A fitted model's guesses (not simulated directly)

When a-Fe-W-Nb (13 at.% W and 5 at.% Nb, balance Fe) is calculated with ML-r²SCAN (remark: a learned potential made the glass), the formation energy is 0.23 eV/atom.
We ran ML-r²SCAN+rVV10 on non-crystalline S-Ga-Sb (27 at.% Ga and 15 at.% Sb, balance S) (remark: a learned potential made the glass) and found that its formation energy is -0.51 eV/atom.
When non-crystalline Si-Hf-Lu-O (cation ratio Si:Hf:Lu = 77:16:7) is calculated with ML-r²SCAN+rVV10 (remark: a learned potential made the glass), the formation energy is -3.11 eV/atom.
We ran ML-r²SCAN+rVV10 on amorphous Al34Sn31In18Ga17 oxide (remark: a learned potential made the glass) and found that its formation energy is -2.25 eV/atom.
We ran ML-r²SCAN+rVV10 on non-crystalline Te-Ge-S (18 at.% Ge and 9 at.% S, balance Te) (remark: a learned potential made the glass) and found that its formation energy is 0.04 eV/atom.
When non-crystalline Mg-La-O (cation ratio Mg:La = 84:16) is calculated with ML-r²SCAN+rVV10 (remark: a learned potential made the glass), the formation energy is -2.99 eV/atom.
When amorphous Al59Cu19Mg17Si5 oxide is calculated with ML-r²SCAN+rVV10 (remark: a learned potential made the glass), the formation energy is -2.87 eV/atom.
We ran ML-r²SCAN+rVV10 on amorphous La48B27Sb25 oxide (remark: a learned potential made the glass) and found that its formation energy is -2.91 eV/atom.
When a-Fe-La-B-Zr (28 at.% La, 4 at.% B and 4 at.% Zr, balance Fe) is calculated with ML-r²SCAN (remark: a learned potential made the glass), the formation energy is 0.12 eV/atom.
We ran ML-r²SCAN+rVV10 on non-crystalline (Hf0.79Ti0.21)O2 (remark: a learned potential made the glass) and found that its formation energy is -3.65 eV/atom.
When a-Ni-B-Al (12 at.% B and 2 at.% Al, balance Ni) is calculated with ML-r²SCAN (remark: a learned potential made the glass), the formation energy is 0.01 eV/atom.
We ran ML-r²SCAN on a-Fe-Mg-Y (11 at.% Mg and 11 at.% Y, balance Fe) (remark: a learned potential made the glass) and found that its formation energy is 0.12 eV/atom.
When non-crystalline Sn-Mg-La-O (cation ratio Sn:Mg:La = 65:19:16) is calculated with ML-r²SCAN+rVV10 (remark: a learned potential made the glass), the formation energy is -2.24 eV/atom.
When non-crystalline B16.8Ba12.6Y11.7Hf5.6O27.2N26.2 is calculated with ML-r²SCAN+rVV10 (remark: a learned potential made the glass), the formation energy is -2.32 eV/atom.
When non-crystalline Ti-Ge-Hf-Nb-O (cation ratio Ti:Ge:Hf:Nb = 34:26:23:17) is calculated with ML-r²SCAN+rVV10 (remark: a learned potential made the glass), the formation energy is -2.90 eV/atom.
We ran ML-r²SCAN+rVV10 on non-crystalline Se-As-S (13 at.% As and 3 at.% S, balance Se) (remark: a learned potential made the glass) and found that its formation energy is 0.06 eV/atom.
When non-crystalline Al-B-Mg-O (cation ratio Al:B:Mg = 57:26:17) is calculated with ML-r²SCAN+rVV10 (remark: a learned potential made the glass), the formation energy is -3.01 eV/atom.
When amorphous As35Ge37Se28 is calculated with ML-r²SCAN+rVV10 (remark: a learned potential made the glass), the formation energy is -0.01 eV/atom.
We ran ML-r²SCAN+rVV10 on non-crystalline ITZO (In:Sn:Zn = 69:16:15) (remark: a learned potential made the glass) and found that its formation energy is -1.75 eV/atom.
When non-crystalline Te-Sb-Ge-In (21 at.% Sb, 14 at.% Ge and 4 at.% In, balance Te) is calculated with ML-r²SCAN+rVV10 (remark: a learned potential made the glass), the formation energy is 0.00 eV/atom.
We ran ML-r²SCAN+rVV10 on amorphous Si34N46H20 at 2.340 g/cm³ (remark: a learned potential made the glass) and found that its formation energy is -0.88 eV/atom.
We ran ML-r²SCAN+rVV10 on non-crystalline Si33.3Ca7.3O30.3N29.1 (remark: a learned potential made the glass) and found that its formation energy is -2.06 eV/atom.
We ran ML-r²SCAN+rVV10 on non-crystalline Si-Ca-B-O (cation ratio Si:Ca:B = 67:21:12) (remark: a learned potential made the glass) and found that its formation energy is -3.00 eV/atom.
We ran ML-r²SCAN+rVV10 on non-crystalline In-Zn-Sn-Hf-O (cation ratio In:Zn:Sn:Hf = 44:35:14:7) (remark: a learned potential made the glass) and found that its formation energy is -1.88 eV/atom.
When a-W-Nb-Zn (25 at.% Nb and 9 at.% Zn, balance W) is calculated with ML-r²SCAN (remark: a learned potential made the glass), the formation energy is 0.35 eV/atom.
We ran ML-r²SCAN+rVV10 on amorphous Ga47Ca32Ag21 oxide (remark: a learned potential made the glass) and found that its formation energy is -2.16 eV/atom.
We ran ML-r²SCAN+rVV10 on non-crystalline Mg26.1Si17.4O48.1N8.5 (remark: a learned potential made the glass) and found that its formation energy is -2.69 eV/atom.
When non-crystalline Sb-S-Co (32 at.% S and 21 at.% Co, balance Sb) is calculated with ML-r²SCAN+rVV10 (remark: a learned potential made the glass), the formation energy is -0.15 eV/atom.
We ran ML-r²SCAN+rVV10 on amorphous La39Hf31Nb16Ta14 oxide (remark: a learned potential made the glass) and found that its formation energy is -3.53 eV/atom.
We ran ML-r²SCAN+rVV10 on amorphous Cu66H20N14 at 2.078 g/cm³ (remark: a learned potential made the glass) and found that its formation energy is 0.31 eV/atom.
When non-crystalline Ti-Pb-Hf-O (cation ratio Ti:Pb:Hf = 46:37:17) is calculated with ML-r²SCAN+rVV10 (remark: a learned potential made the glass), the formation energy is -2.85 eV/atom.
We ran ML-r²SCAN+rVV10 on non-crystalline Sn-Hf-Ba-O (cation ratio Sn:Hf:Ba = 85:12:3) (remark: a learned potential made the glass) and found that its formation energy is -2.00 eV/atom.